Approximate values: calculated results with some random noise added.

Within approximate dielectric-dependent hybrid + SOC, the electron barrier from the first layer into the second for the SrHf0.25Sn0.75O3–La0.5Y0.5ScO3 heterointerface on NdScO3(001) (remark: this method failed a lab check: barrier for electrons) comes to about 1.71 eV.
The value we adopt for the approximate r²SCAN unrelaxed work of separation of a film of largely disordered Pt3La on amorphous alumina, with 4.5 interfacial O atoms per nm² (remark: a learned potential made the glass) is 2.4 J/m².
As for a bilayer with hafnium disulfide on top of zirconium trisulfide (remark: this method failed a lab check: barrier for holes), the hole barrier from the lower sheet into the upper with approximate r2SCAN+rVV10 with HSE06 band edges comes out at 0.56 eV.
The approximate dielectric-dependent hybrid + SOC value of the hole barrier from the first layer into the second for the potassium niobate–potassium tantalate heterointerface on SrTiO3(001) is about 0.2 eV.
Approximate HSE06 + SOC puts the hole barrier from the first layer into the second for the In0.125Ga0.875N–In0.25Al0.4375Ga0.3125N heterointerface on In0.125Ga0.875N(0001) (remark: this method failed a lab check: barrier for holes) at about 0.06 eV.
The entry for substitutional Ga on Ge or Si sites at the Ge/Si(110) interface (sheet concentration of 1.59×10¹⁴ atoms/cm²) records the approximate HSE06 segregation energy (from the interior of Si) as about -0.5 eV.
For reference, the approximate r²SCAN metastable transition level above valence band (-1/-2) for a magnesium–nitrogen defect pair (Mg_{Zr}–N_{O}) in monoclinic zirconia (P2_1/c) is about 2.09 eV.
In the approximate HSE06 (Ansatz, unrelaxed, k points: 2) description of the B-doped a-Ti0.50Ge0.50/Ge contact (sample 1, dopant on Ge site 2 in plane 3, with 4 Ge neighbors), the segregation energy from the bulk is -0.26 eV.
Result for the Si0.5Ge0.5/Si(111) heterostructure with an interfacial Ge or Si atom replaced by P (sheet concentration of 1.95×10¹⁴ atoms/cm²) (remark: the alloy is an ordered stand-in), approximate r²SCAN level, segregation energy (from the interior of Si): 0.04 eV.
Based on approximate r²SCAN, the segregation energy (from the interior of Si) for the chlorine interstitial defect at the interface formed by Si0.75Ge0.25 on the (001) face of silicon (sheet concentration of 1.69×10¹⁴ atoms/cm²) (remark: the alloy is an ordered stand-in) is estimated at -0.04 eV.
Based on approximate r²SCAN, the segregation energy (from the interior of Al0.5Ga0.5As) for substitutional Te on the As site at the Al0.5Ga0.5As/GaAs(001) interface (sheet concentration of 1.56×10¹⁴ atoms/cm²) is estimated at 0.0 eV.
Based on approximate r²SCAN, the migration barrier (in all three dimensions) for gallium diffusing interstitially in corundum alumina (R-3c, 3+ charge state) is estimated at about 2.48 eV.
Within approximate r2SCAN (Ansatz, on VASP's structure), the shift of the electron barrier for the Ge-site As impurity in the a-Ti0.33(Si,Ge)0.67 contact layer on Si0.5Ge0.5 (sample 3, site 5, coordination shell: 3 Ti, 2 Si) comes to about -0.09 eV.
Approximate HSE06 + SOC predicts the electron barrier from the first layer into the second for In0.1875Al0.8125P/GaAs0.625Sb0.375 on GaAs(001) to be 0.2 eV.
